Ca6Mg13Ge3Pt12Rh2 in P21/c by ML-r2SCAN → predicted band gap with spin-orbit coupling 0.0 eV